Surrogate-model predictions for known or invented materials

Within ML-HSE06, the (2 1 1) surface of ZnIn2SnAs4 (I-42m) (from the bulk band edges) is found to have a VBM depth below vacuum of 5.1 eV. The (0 0 1) surface of Y4Ta2Mo2PdO21 (P-1) (from the bulk band edges) was studied in ML-HSE06, where its VBM depth below vacuum equals 8.5 eV. Within ML-HSE06, the (-1 2 1) surface of Y2(C2O4)3·6H2O (P-1) (from the bulk band edges) is found to have a VBM depth below vacuum of 8.0 eV. The (1-10) surface of H10C11O2 (P1) (from the bulk band edges) was studied in ML-r²SCAN+rVV10, where its VBM depth below vacuum equals 5.4 eV. The (0 1 0) surface of HgBeS2 (Pmc21) (from the bulk band edges) was studied in ML-HSE06, where its VBM depth below vacuum equals 6.3 eV. Within ML-r²SCAN, the (10-14) surface of ZnCN2 (R-3m) (from the bulk band edges) is found to have a VBM depth below vacuum of 5.7 eV. Within ML-HSE06, the (0001) surface of In3As5F12 (P63mc) (from the bulk band edges) is found to have a VBM depth below vacuum of 6.0 eV. Within ML-HSE06, the (0 1 0) surface of NaLiGe2F6 (C2/c) (from the bulk band edges) is found to have a VBM depth below vacuum of 7.1 eV. The (1 1 0) surface of Zn2Sb2O7 (C2/m) (from the bulk band edges) was studied in ML-r²SCAN, where its VBM depth below vacuum equals 7.7 eV. Within ML-HSE06, the (0 1 1) surface of RbAg2NbS4 (I222) (from the bulk band edges) is found to have a VBM depth below vacuum of 4.6 eV. Within ML-r²SCAN, the (1 0 1) surface of CuAgF4 (P-1) (from the bulk band edges) is found to have a VBM depth below vacuum of 7.7 eV. The (0 1 1) surface of FeC8O4F4·4H2O (P-1) (from the bulk band edges) was studied in ML-HSE06, where its VBM depth below vacuum equals 5.6 eV. The (1 0 0) surface of Sr2Ni2BrF7 (P21/m) (from the bulk band edges) was studied in ML-HSE06, where its VBM depth below vacuum equals 7.4 eV. The (1 0 0) surface of Zn6Si5O16 (I-43m) (from the bulk band edges) was studied in ML-HSE06, where its VBM depth below vacuum equals 9.0 eV. Within ML-r²SCAN, the (1 1 0) surface of titanium pyroarsenate (P-1) (from the bulk band edges) is found to have a VBM depth below vacuum of 9.5 eV. Within ML-HSE06, the (1 1 0) surface of KSbS2 (C2/c) (from the bulk band edges) is found to have a VBM depth below vacuum of 4.1 eV.